ML estimates for real and hypothetical materials (not first-principles results)

With ML-r2SCAN, we obtain for FeB$_{4}$ on top of AlP(001) a specific interfacial energy of 1.81 J/m^2.
With ML-r2SCAN, we obtain for Rh3Se8 on 3C-SiC(001) a specific interfacial energy of 1.33 J/m^2.
With ML-r2SCAN, we obtain for NbSi$_{2}$ on top of ZnO(0001) a specific interfacial energy of -0.11 J/m^2.
Calculations on Ho on In2AsP(001) with ML-r2SCAN yield a specific interfacial energy of -3.53 J/m^2.
Calculations on Au on AlN(000-1) with ML-r2SCAN yield a specific interfacial energy of 1.73 J/m^2.
With ML-r2SCAN, we obtain for ZrIr$_{2}$ on top of BP(001) a specific interfacial energy of 1.26 J/m^2.
With ML-r2SCAN, we obtain for TiAl$_{3}$ on top of Cd$_{2}$SeTe(110) a specific interfacial energy of 0.97 J/m^2.
Calculations on Nb$_{3}$Te on top of GaN(10-10) with ML-r2SCAN yield a specific interfacial energy of 1.04 J/m^2.
Calculations on YRh on top of diamond(100) with ML-r2SCAN yield a specific interfacial energy of 3.29 J/m^2.
With ML-r2SCAN, we obtain for ZrB2 on AlP(110) a specific interfacial energy of 1.72 J/m^2.
Calculations on NbB$_{2}$ on top of Si(100), with Zn segregated at the interface with ML-r2SCAN yield a specific interfacial energy of 1.43 J/m^2.
Calculations on ScZn on CdS(000-1) with ML-r2SCAN yield a specific interfacial energy of -1.67 J/m^2.
With ML-r2SCAN, we obtain for MoIr on top of 4H-SiC(000-1) a specific interfacial energy of 1.26 J/m^2.
With ML-r2SCAN, we obtain for ZrSi on top of InP(100) a specific interfacial energy of 0.30 J/m^2.
With ML-r2SCAN, we obtain for Ag$_{3}$Sn on top of AlGaAs$_{2}$(001) a specific interfacial energy of 0.72 J/m^2.
With ML-r2SCAN, we obtain for YIr$_{2}$ on top of 3C-SiC(100) a specific interfacial energy of 1.48 J/m^2.
With ML-r2SCAN, we obtain for WIr$_{3}$ on top of Si(111), with P segregated at the interface a specific interfacial energy of 0.09 J/m^2.
With ML-r2SCAN, we obtain for ScP on top of ZnO(0001) a specific interfacial energy of -2.63 J/m^2.
With ML-r2SCAN, we obtain for RhSi on InP(001) a specific interfacial energy of 1.17 J/m^2.
With ML-r2SCAN, we obtain for Y$_{5}$Ge$_{3}$ on top of ZnO(000-1) a specific interfacial energy of -4.56 J/m^2.
Calculations on YPd$_{3}$ on top of Ge(110) with ML-r2SCAN yield a specific interfacial energy of 0.15 J/m^2.
With ML-r2SCAN, we obtain for Hf$_{2}$Ga$_{3}$ on top of Ge(110) a specific interfacial energy of 0.79 J/m^2.
With ML-r2SCAN, we obtain for Rh$_{2}$Ge on top of InAs(100) a specific interfacial energy of 0.77 J/m^2.
With ML-r2SCAN, we obtain for Ru$_{2}$Si on top of CdS(000-1) a specific interfacial energy of 1.13 J/m^2.
With ML-r2SCAN, we obtain for VSi$_{2}$ on top of InAlAs$_{2}$(001) a specific interfacial energy of 1.68 J/m^2.
Calculations on ZrBi on Ge(110) with ML-r2SCAN yield a specific interfacial energy of 0.22 J/m^2.
With ML-r2SCAN, we obtain for HfSn on top of ZnO(0001) a specific interfacial energy of -3.23 J/m^2.
Calculations on TiNi2Ga on AlGaSb2(001) with ML-r2SCAN yield a specific interfacial energy of 0.79 J/m^2.
Calculations on VPd$_{2}$ on top of diamond(100) with ML-r2SCAN yield a specific interfacial energy of 3.89 J/m^2.
Calculations on Zr2Si on ZnS(001) with ML-r2SCAN yield a specific interfacial energy of -0.07 J/m^2.
With ML-r2SCAN, we obtain for Ti$_{2}$Ga$_{3}$ on top of Ga$_{2}$AsP(001) a specific interfacial energy of 0.70 J/m^2.
Calculations on HfAl$_{3}$ on top of BAs(110) with ML-r2SCAN yield a specific interfacial energy of 1.29 J/m^2.